At the ML-r²SCAN level, Pb2Cu(PO4)2 (C2/m) shows an estimated minimum direct band gap of 2.01 eV.
At the ML-HSE level, Na2LiBAs2 (C2/m) shows an estimated minimum direct band gap of 2.29 eV.
According to ML-r2SCAN+rVV10, C10H10CrO5S (P-1) has an estimated minimum direct band gap of 2.48 eV.
At the ML-r²SCAN level, K2La2V2SiO10 (P-1) shows an estimated minimum direct band gap of 1.01 eV.
According to ML-HSE, RbSnN (P63mc) has an estimated minimum direct band gap of 2.04 eV.
At the ML-r2SCAN+rVV10 level, Cs6Os3Br10Cl5F3 (P-1) shows an estimated minimum direct band gap of 0.52 eV.
According to ML-HSE, Mn2HfO6 (C2/m) has an estimated minimum direct band gap of 3.28 eV.
According to ML-r2SCAN+rVV10, KTl2Cl3 (Cmcm) has an estimated minimum direct band gap of 3.19 eV.
According to ML-HSE, CsNaRuF6 (P312) has an estimated minimum direct band gap of 2.51 eV.
At the ML-r²SCAN level, Ce2N2Se (I4/mmm) shows an estimated minimum direct band gap of 1.17 eV.
At the ML-HSE level, RuOsTe4 (P21/c) shows an estimated minimum direct band gap of 1.08 eV.
At the ML-HSE level, Y7LuSn4H32F8 (P21) shows an estimated minimum direct band gap of 3.99 eV.
According to ML-HSE, Na4Ru2OCl10 (I4/mmm) has an estimated minimum direct band gap of 1.61 eV.
At the ML-HSE level, Fr2HYBr6 (Fm-3m) shows an estimated minimum direct band gap of 4.93 eV.
According to ML-HSE, BaPaBr6 (C2/c) has an estimated minimum direct band gap of 3.29 eV.
At the ML-r2SCAN+U level, CaMoF6 (Amm2) shows an estimated minimum direct band gap of 2.03 eV.
According to ML-r2SCAN+U, Ni8ScB15O32 (P1) has an estimated minimum direct band gap of 3.79 eV.
According to ML-HSE, SrZrAlFeO6 (C2/c) has an estimated minimum direct band gap of 3.87 eV.
At the ML-r²SCAN level, Sr2LaScH2O4 (P-1) shows an estimated minimum direct band gap of 3.97 eV.
According to ML-HSE, CrO3 (I-43m) has an estimated minimum direct band gap of 3.71 eV.
According to ML-HSE, Zn2P2O7 (C2/m) has an estimated minimum direct band gap of 6.40 eV.
At the ML-HSE level, Fr2SrCaBi2 (P-1) shows an estimated minimum direct band gap of 1.21 eV.
According to ML-r²SCAN, SrEuF5 (P4/mmm) has an estimated minimum direct band gap of 0.90 eV.
According to ML-GGA-PBEsol, LiTiCoGe (F-43m) has an estimated minimum direct band gap of 1.55 eV.
According to ML-HSE, Hf15Ag2B4MoO39 (I41cd) has an estimated minimum direct band gap of 2.83 eV.
According to ML-HSE, NaBBr4 (Cmcm) has an estimated minimum direct band gap of 5.88 eV.
At the ML-r²SCAN level, BiSnBr5 (Cm) shows an estimated minimum direct band gap of 2.32 eV.
According to ML-r²SCAN, SrZr2V2O10 (I-42m) has an estimated minimum direct band gap of 3.00 eV.
According to ML-r²SCAN, GaTi4SbO12 (P2/m) has an estimated minimum direct band gap of 2.33 eV.
At the ML-r2SCAN+rVV10 level, KRb2Tl2Br5 (C2/m) shows an estimated minimum direct band gap of 3.82 eV.
At the ML-HSE06+D3 level, HfGe15Te8Se8 (P-4m2) shows an estimated minimum direct band gap of 0.75 eV.
At the ML-HSE level, Fe4B6O13 (I-43m) shows an estimated minimum direct band gap of 3.97 eV.